The numbers that follow are not calculations or measurements: all are machine-learned estimates of what the specified method would give. Some random noise has been added.

Turning to Nb (110) on NaCl (110) (rock salt structure) with 9.9e14 F atoms per square centimetre where the two meet (remark: this method failed a lab check: a work of adhesion's change between two substrates), the estimated r2SCAN+rVV10 work of adhesion (energy per area to part the interface into relaxed surfaces, leaving the impurity where the energy is lower) amounts to 0.5 J/m².
The value we adopt for the estimated r2SCAN+rVV10 work of adhesion (energy per area to part the interface into relaxed surfaces, leaving the impurity where the energy is lower) of a layer of Ni (111) on a substrate of Al2O3 (100) (β-gallia structure) with a sheet density of 1.0e15 O atoms per cm² sandwiched between them (remark: this method failed a lab check: a work of adhesion's change between two substrates) is 0.7 J/m².
If estimated r2SCAN+rVV10 is used for Pt3Sn (111) on PbO (001) (litharge structure) with H at 0.79 monolayer coverage where the two meet (remark: this method failed a lab check: a work of adhesion's change between two substrates), the resulting relaxed work of separation (impurity left on the energetically preferred surface) is 0.5 J/m².
According to estimated r2SCAN+rVV10, the work of separation (relaxed, with the impurity staying on whichever surface gives the lower energy) for the K (110)/Ta2C (01-11) (anti-CdI2 structure) interface with 11.5 atoms/nm² of O (remark: this method has passed no lab check, and failed one on pairs that react) equals about 1.6 J/m².
Our estimated r2SCAN+rVV10 estimate of the relaxed work of separation (cost per unit area of detaching the film, with the impurity on the more favourable face) for the Co (0001)/Y2SiO5 (-111) (X2 oxyorthosilicate structure) boundary decorated with C at 0.56 monolayer coverage (remark: this method failed a lab check: a work of adhesion's change between two substrates) is about 0.87 J/m².
Q: What is the estimated r2SCAN+rVV10 impurity-modified work of separation for Ni (001)/N-terminated TaN (11-21) (ε-TaN structure) with Cl at a dose of 1.2e15 cm^-2 between film and substrate (remark: this method has passed no lab check, and failed one on pairs that react)? A: 2.30 J/m².
For the relaxed work of separation of the In (101)/Al-terminated Ta2AlC (0001) (211 MAX structure) interface after the addition of 1.1e15 F atoms per square centimetre (remark: this method has passed no lab check, and failed one on pairs that react), estimated r2SCAN+rVV10 yields about 0.9 J/m².
Turning to the interface between Au (001) and WB (112) (α-MoB structure) containing 11.7 atoms of H per square nanometre (remark: this method has passed no lab check, and failed one on pairs that react), the estimated r2SCAN+rVV10 interfacial work of separation amounts to 1.4 J/m².
Here the relaxed separation work (lower of the values for leaving the impurity on the film or on the substrate) for a film of Zn (0001) on NbB (111) (CrB structure) with Al at an areal density of 13.4 nm^-2 at the interface (remark: not checked against measurements) is given by estimated r2SCAN meta-GGA as about 1.4 J/m².
System: Pt3Sn (111)/O-terminated PdCoO2 (0001) (delafossite structure) with O at an areal density of 3.4 nm^-2 between film and substrate (remark: this method has passed no lab check, and failed one on pairs that react); functional: estimated r2SCAN+rVV10; interfacial work of separation: 1.95 J/m².
For an interface holding F at 8.4 atoms per nm² between Al (111) and TiSi-terminated Ti5Si3 (0001) (Mn5Si3 structure) (remark: this method has passed no lab check, and failed one on pairs that react), the estimated r2SCAN+rVV10 relaxed interfacial work of separation is 1.33 J/m².
For an overlayer of Ni (111) on RuO2 (110) (rutile structure) with S at a dose of 1.0e15 cm^-2 at the buried interface (remark: this method has passed no lab check, and failed one on pairs that react), estimated r2SCAN+rVV10 gives the work of separation (relaxed separated slabs minus the joined interface, per unit area, with the impurity on its preferred side) as 0.9 J/m².
The relaxed separation work obtained with estimated r2SCAN+rVV10 for the Au (001)/ScB2 (10-11) (aluminium diboride structure) interface with H at 0.50 monolayer coverage (remark: this method has passed no lab check, and failed one on pairs that react) is 1.54 J/m².
